Estimates from a network trained on simulations for real and hypothetical materials (not calculations).

At the ML-r2SCAN meta-GGA level, a dilute solid solution of copper in bcc Mo shows a solution energy referenced to the solute's elemental chemical potential of 1.12 eV. According to an ML model of a learned potential, non-crystalline Al$_{23.5}$Si$_{12.4}$La$_{5.4}$O$_{39.9}$N$_{18.8}$ has a mass density ρ$_m$ of 3.52 g/cm3. At the ML model of a dielectric-dependent hybrid+SOC level, SrSnO3/CaSnO3 on SrHfO3(001) (remark: this method failed a lab check) shows a valence band step from CaSnO$_3$ to SrSnO$_3$ of 0.06 eV. According to ML-r2SCAN meta-GGA, (NH4)2Cd4ClF9 in P21/m has an elastic shear modulus of 21.3 GPa. At the ML-r2SCAN meta-GGA level, a neutral P vacancy defect in La$_2$RuPC in #123 (P-rich regime) shows an E$_{form}$ of 2.84 eV. According to ML-HSE06 hybrid DFT, Ba$_4$Ge$_2$Te$_2$Se$_5$S$_2$ in #194 has a predicted bandgap of 1.48 eV. According to ML-r2SCAN meta-GGA, the cesium sodium aluminum hydride Cs$_2$NaAlH$_6$ in #225 has a hole effective mass of 1.37 m_0. At the ML-GGA-PBEsol level, intermetallic Hf$_9$U$_4$Ga in #194 shows an elastic shear modulus of 51 GPa. According to ML-r2SCAN+rVV10, amorphous Ge7Sb8Te51Se34 (remark: a learned potential made the glass) has an E-modulus of 18.0 GPa. At the ML-r2SCAN+rVV10 with HSE06 band edges level, a film of Rb$_2$O (110) [Fm-3m] on Cu$_2$O (110) [Pn-3m] shows a valence band step from Cu$_2$O to Rb$_2$O of -0.05 eV. According to ML-r2SCAN meta-GGA, a dilute Fe solute in Pt in Fm-3m has a solution energy referenced to the solute's elemental chemical potential of -1.36 eV. According to ML-r2SCAN meta-GGA, a crystalline Cr$_3$Pt/amorphous Al$_2$O$_3$ stack (remark: a learned potential made the glass) has an unrelaxed work of separation of 2.47 J/m². According to ML-r2SCAN meta-GGA, the palladium indium antimonide Pd$_2$InSb in #139 has an elastic shear modulus of 24.0 GPa. At the ML-r2SCAN+U level, MgInF5 in C2/c (remark: without LO-TO splitting) shows a highest Γ-point phonon frequency of 611 cm⁻¹. According to ML-GW (G0W0@r2SCAN), KCdAsO$_4$ in #1 has a predicted bandgap of 5.46 eV. At the ML-r2SCAN+U level, the lutetium copper oxide LuCu$_3$O$_6$ in #88 shows a K$_0$ of 166 GPa. At the ML-r2SCAN+U and HSE06 level, the strontium nickel oxide Sr$_2$Ni$_{11}$O$_{13}$ in #71 shows a static dielectric constant ε$_0$ of 14.1. According to ML-r2SCAN meta-GGA, Fe and Ge on each other's sites in Ga4Fe2Ge5Pd3 in I4mm (charge: 0) has a site-exchange energy for two neighboring atoms of 0.90 eV. At the ML-r2SCAN and r2SCAN+rVV10 level, MgAl$_2$Te$_2$S$_2$ in #5 shows a static dielectric constant ε$_0$ of 7.9. At the ML-r2SCAN with HSE06 band edges level, the WIr–Si (001) interface (remark: this method failed a lab check) shows a Φ$_{Bn}$ of 0.60 eV. At the ML-r2SCAN on a learned potential's paths level, interstitial Hg (Hg$_{\mathrm{i}}$) diffusion in mercury phosphide Hg$_5$P$_4$ in #87 (path: the easiest) shows an E$_{mig}$ of 0.31 eV. At the ML-r2SCAN meta-GGA level, Sr2YBiCu2O7 in Ima2 shows an electron effective mass of 1.03 m_0. At the ML-HSE06 hybrid DFT level, the silver phosphide Ag$_2$P$_3$ in #12 shows a high-frequency dielectric constant ε$_∞$ of 11.2. At the ML-r2SCAN meta-GGA level, the tantalum osmium beryllium silicide Ta$_4$OsBeSi$_2$ in #140 shows a formation enthalpy of -0.54 eV/atom.